Neither calculated nor measured, every value below is a machine-learned model's estimate of what the named method would find. Some random noise has been added.

[estimated HSE06] The neutral binding energy (referenced to the two isolated neutral defects, positive if pairing is favoured) for the nearest-neighbour configuration of Mg occupying one In site and Zr at an interstitial site in InGaZnO4 (P2/m) is about 4.0 eV.
We consider one Ag atom in an interstitial position adjacent to an interstitial B atom in GaAs (F-43m), for which the estimated HSE06 pairing energy (isolated neutral defects minus neutral pair, positive if bound) is 1.1 eV.
With the estimated HSE06 functional, the association energy (energy released on pairing, with all species neutral) for Nb at an interstitial site paired with the Au_Al substitutional defect at nearest-neighbour distance in wurtzite AlN works out to 7.0 eV.
Using estimated HSE06, we find that the association energy (energy released on pairing, with all species neutral) for the nearest-neighbour configuration of Ba at a site normally held by C and a single Cr atom replacing C in C is 3.8 eV.
We consider monolayer WSe2 with an extra F atom on the monolayer sitting right next to one Na atom in place of a host W atom, for which the estimated HSE06 neutral-pair binding energy (positive when the pair is more stable than its separate neutral parts) is about 2.0 eV.
In the case of interstitial Li in the first coordination shell of Cu occupying one Si site in 4H-SiC, the neutral binding energy (referenced to the two isolated neutral defects, positive if pairing is favoured) from estimated HSE06 is 2.76 eV.
For a system consisting of the Sc-on-Hf substitution immediately neighbouring an extra Ag atom between lattice sites in HfSiO4 (I41/amd), the estimated HSE06 binding energy (drop in energy from two distant neutral defects to one neutral pair) is about 6.2 eV.
If estimated HSE06 is used for a defect pair in crystalline InGaZnO4, with Ga and Zn ordered in rows with substitutional P on the O site next to the Al_i defect, the resulting binding energy (separated minus paired, all defects neutral) is 2.6 eV.
The binding energy for P at a site normally held by N immediately neighbouring one Hf atom in an interstitial position in wurtzite GaN (remark: all defects neutral), according to estimated HSE06, is 0.90 eV.
If you need the pair binding strength (energy by which the neutral pair lies below its separate neutral constituents) for substitutional Ti on the Hf site and interstitial Mn on neighbouring sites in polar orthorhombic HfO2, estimated HSE06 gives 1.8 eV.
The value we adopt for the estimated HSE06 defect-pair binding energy (all species neutral, positive for attraction) of Cr substituting for Ca directly beside Si at a site normally held by Ca in CaF2 (Fm-3m) is -0.2 eV.
In the case of one S atom in place of a host O atom and the O interstitial side by side in bixbyite In2O3, the pair binding strength (energy by which the neutral pair lies below its separate neutral constituents) from estimated HSE06 is 0.54 eV.
For substitutional Pd on the Ga site adjacent to one Na atom in place of a host Ga atom in wurtzite GaN, the binding energy (cost of moving the two defects far apart, all species neutral) at the estimated HSE06 level of theory is about 0.70 eV.
As for a pair of adjacent defects in In0.5Ga0.5As, with In and Ga in alternate (001) planes (the real alloy is mostly random) comprising the In monovacancy and Se occupying one As site, the pairing energy (isolated neutral defects minus neutral pair, positive if bound) with estimated HSE06 comes out at 1.34 eV.
For the first-neighbour pair formed by substitutional F on the O site and one Si atom in place of a host O atom in Y2O3 (remark: all defects neutral), we find the estimated HSE06 pairwise binding energy to be 2.7 eV.
When an adsorbed Zn atom next to an added Cu atom on top of the layer in monolayer MoS2 is treated with estimated HSE06, the pairing energy (isolated neutral defects minus neutral pair, positive if bound) is 1.36 eV.
